Neural-network predictions for materials that may not exist (not first-principles results):

amorphous SiBaOxNy (Si:Ba = 80:20, O:N = 88:12) by ML-r2SCAN+rVV10 (remark: a learned potential made the glass) → E 68 GPa
amorphous B61Si25Sr14 oxide by ML-r2SCAN+rVV10 (remark: a learned potential made the glass) → E 44.2 GPa
amorphous Mo53Al31Fe7Zr9 by ML-r²SCAN (remark: a learned potential made the glass; the modulus is about 15% above a fully relaxed glass's) → E 148 GPa
amorphous Ta₂O₅-La₂O₃-Nb₂O₅ (37 mol% La₂O₃ and 11 mol% Nb₂O₅, balance Ta₂O₅) by ML-r2SCAN+rVV10 (remark: a learned potential made the glass) → E 83 GPa
amorphous B59H31Se10 (2.170 g/cc) by ML-r2SCAN+rVV10 (remark: a learned potential made the glass) → E 191 GPa
amorphous As11Ge35Se21Te33 by ML-r2SCAN+rVV10 (remark: a learned potential made the glass) → E 23.4 GPa
amorphous SrTaBOxNy (Sr:Ta:B = 57:33:10, O:N = 88:12) by ML-r2SCAN+rVV10 (remark: a learned potential made the glass) → E 61 GPa
amorphous Co79Si21 by ML-r²SCAN (remark: a learned potential made the glass; the modulus is about 15% above a fully relaxed glass's) → E 171 GPa
amorphous La20Si12W68 by ML-r²SCAN (remark: a learned potential made the glass; the modulus is about 15% above a fully relaxed glass's) → E 107 GPa
amorphous Si83Ba10Al7 oxynitride with 13% N by ML-r2SCAN+rVV10 (remark: a learned potential made the glass) → E 77 GPa
amorphous Ge12Sb18Se33Te37 by ML-r2SCAN+rVV10 (remark: a learned potential made the glass) → E 18.3 GPa
amorphous Al62Sr20Zr12P6 oxide by ML-r2SCAN+rVV10 (remark: a learned potential made the glass) → E 99 GPa
amorphous Zn0.81Hf0.15Ga0.04O1.17 by ML-r2SCAN+rVV10 (remark: a learned potential made the glass) → E 98 GPa
amorphous Al0.54P0.36Ti0.1O1.91 by ML-r2SCAN+rVV10 (remark: a learned potential made the glass) → E 93 GPa
amorphous Zr92Al8 oxynitride with 49% N by ML-r2SCAN+rVV10 (remark: a learned potential made the glass) → E 152 GPa
amorphous Ca26Cu74 by ML-r²SCAN (remark: a learned potential made the glass; the modulus is about 15% above a fully relaxed glass's) → E 51.1 GPa
amorphous Ge–B–C–H (26 at.% Ge, 53 at.% B, 10 at.% C and 11 at.% H, 2.195 g/cc) by ML-r2SCAN+rVV10 (remark: a learned potential made the glass) → E 160 GPa
amorphous Mg oxynitride with 38% N by ML-r2SCAN+rVV10 (remark: a learned potential made the glass) → E 112 GPa
amorphous BZrOxNy (B:Zr = 62:38, O:N = 51:49) by ML-r2SCAN+rVV10 (remark: a learned potential made the glass) → E 112 GPa
amorphous Ge46Si46Ni8 oxide by ML-r2SCAN+rVV10 (remark: a learned potential made the glass) → E 55 GPa
amorphous Hf0.46Al0.34Ta0.2O1.93 by ML-r2SCAN+rVV10 (remark: a learned potential made the glass) → E 140 GPa
amorphous In0.73Zn0.16Sn0.11O1.475 by ML-r2SCAN+rVV10 (remark: a learned potential made the glass) → E 109 GPa
amorphous Sn0.33La0.27Ga0.23Zn0.17O1.58 by ML-r2SCAN+rVV10 (remark: a learned potential made the glass) → E 101 GPa
amorphous Ge16Te70Se14 by ML-r2SCAN+rVV10 (remark: a learned potential made the glass) → E 18.3 GPa